Estimated by a model fitted to DFT

cobalt monosilicide (100) [P2_13] grown on MgPd(110) [Pm-3m]
functional: ML-predicted r²SCAN+rVV10
work of separation: 2.72 J/m²

dimolybdenum boride (211) [I4/mcm] grown on iron platinum (001) [P4/mmm]
functional: ML-predicted r²SCAN+rVV10
work of separation: 5.48 J/m²

TmTl(110) [Pm-3m] grown on LaCuO3(10-14) [R-3c]
functional: ML-predicted r²SCAN+rVV10
work of separation: 4.27 J/m²

lanthanum dihydride (111) [Fm-3m] grown on zinc thiogallate (100) [I-4]
functional: ML-predicted r²SCAN+rVV10
remark: this method failed a lab check: work of separation
work of separation: 1.36 J/m²

PaIr3(111) [Pm-3m] grown on scandium antimonide (100) [Fm-3m]
functional: ML-predicted r²SCAN+rVV10
work of separation: 2.47 J/m²

R-3 MgTiO3(01-12) on I-42d AgInSe2(101)
functional: ML-predicted r²SCAN+rVV10
work of separation: 0.61 J/m²

MgAu(110) [Pm-3m] grown on Ca3SiO(100) [Pnma]
functional: ML-predicted r²SCAN+rVV10
remark: this method failed a lab check: work of separation
work of separation: 1.09 J/m²

technetium(0001) [P6_3/mmc] grown on dicobalt boride (101) [I4/mcm]
functional: ML-predicted r²SCAN+rVV10
work of separation: 5.15 J/m²

Fm-3m HfN(100) on F-43m AgI(100)
functional: ML-predicted r²SCAN+rVV10
remark: this method failed a lab check: work of separation
work of separation: 0.92 J/m²

tungsten diboride (0001) [P6_3/mmc] grown on RbHoS2(0001) [R-3m]
functional: ML-predicted r²SCAN+rVV10
remark: this method failed a lab check: work of separation
work of separation: 0.53 J/m²

YbIn(110) [Pm-3m] grown on ruthenium monosilicide (110) [P2_13]
functional: ML-predicted r²SCAN+rVV10
remark: this method failed a lab check: work of separation
work of separation: 2.85 J/m²

Ti2AlN(0001) [P6_3/mmc] grown on Sr2PdO3(001) [Immm]
functional: ML-predicted r²SCAN+rVV10
remark: this method failed a lab check: work of separation
work of separation: 2.57 J/m²

cerium(001)–lithium phosphate (010) interface
functional: ML-predicted r²SCAN+rVV10
remark: this method failed a lab check: a work of adhesion's change between two substrates
work of separation: 0.71 J/m²

carbon(0001) [P6_3/mmc] grown on BaNbO3(100) [Pm-3m]
functional: ML-predicted r²SCAN+rVV10
work of separation: 0.97 J/m²

sodium magnesium fluoride (101) [Pnma] grown on copper niobium sulfide (100) [P-43m]
functional: ML-predicted r²SCAN+rVV10
work of separation: 0.71 J/m²

gallium arsenide (100) [F-43m] grown on calcium stannate (010) [Pnma]
functional: ML-predicted r²SCAN+rVV10
work of separation: 1.56 J/m²